Estimates for ideal, clean interfaces

[estimated r²SCAN+rVV10] R-3m GeSb2Te4(0001) on P-3m1 MgCl2(0001): work of separation = 0.19 J/m²
[estimated r²SCAN+rVV10] Pmmn RuB2(110) on Ibam SiS2(010) (remark: this method failed a lab check: work of separation): work of separation = 0.61 J/m²
[estimated r²SCAN+rVV10] cubic LiAlGe(110)/tetragonal CuInSe₂(103): work of separation = 1.2 J/m²
[estimated r²SCAN+rVV10] cubic NdHg(111)/cubic TbNiSb(100) (remark: this method failed a lab check: work of separation): work of separation = 2.27 J/m²
[estimated r²SCAN+rVV10] cubic MgAg(110)/tetragonal Cu₂S(101) (remark: this method failed a lab check: work of separation): work of separation = 1.15 J/m²
[estimated r²SCAN+rVV10] I4/mcm Nb5Si3(110) on Cmcm Pd3S(110): work of separation = 4.34 J/m²
[estimated r²SCAN+rVV10] cubic Ti₃AlN(110)/monoclinic TaSb₂(001): work of separation = 3.63 J/m²
[estimated r²SCAN+rVV10] P63/m Nb3S4(10-10) on I4/mcm Hf2Si(001): work of separation = 2.7 J/m²
[estimated r²SCAN+rVV10] F-43m SiGe(110) on P213 OsSi(110): work of separation = 2.88 J/m²
[estimated r²SCAN+rVV10] P63/mmc K3As(0001) on P-3m1 ZrSe2(0001): work of separation = 0.61 J/m²
[estimated r²SCAN+rVV10] monoclinic Nb₂Se₃(10-1)/tetragonal TaP(101): work of separation = 0.83 J/m²
[estimated r²SCAN+rVV10] cubic Fe₃Si(110)/tetragonal Ir₃Si(110): work of separation = 5.1 J/m²
[estimated r²SCAN+rVV10] cubic Sr₃SnO(100)/cubic TbMg(100): work of separation = 1.93 J/m²
[estimated r²SCAN+rVV10] orthorhombic SrNbO₃(010)/cubic TmAu(100): work of separation = 2.46 J/m²
[estimated r²SCAN+rVV10] tetragonal Cu₂HgSiTe₄(001)/orthorhombic MoO₃(100): work of separation = 0.37 J/m²
[estimated r²SCAN+rVV10] Al₃Sc(111)/Si-terminated W5Si3-structured W₅Si₃(110) (remark: this method has passed no lab check, and failed one on pairs that react): work of separation = 2.39 J/m²
[estimated r²SCAN+rVV10] orthorhombic YScO₃(100)/orthorhombic Bi₂SiO₅(110): work of separation = 1.29 J/m²
[estimated r²SCAN+rVV10] rhombohedral LiPb(11-20)/cubic Ag(100): work of separation = 1.51 J/m²
[estimated r²SCAN+rVV10] Pm-3m LaZn(100) on P63/mmc Ti2AlN(0001): work of separation = 3.46 J/m²
[estimated r²SCAN+rVV10] Pm-3m ZrRu(100) on P63/mcm Mn5Ge3(10-10): work of separation = 3.83 J/m²
[estimated r²SCAN+rVV10] Pm-3n Mo3Ge(111) on Im-3m V(110): work of separation = 4.84 J/m²
[estimated r²SCAN+rVV10] P4/mmm FeNi(101) on P4/mmm TaRu(110): work of separation = 4.66 J/m²
[estimated r²SCAN+rVV10] P63/mmc TaS2(0001) on P42/mnm TaO2(101): work of separation = 1.52 J/m²
[estimated r²SCAN+rVV10] Pm-3m ScPd3(100) on Fm-3m HfN(100): work of separation = 3.08 J/m²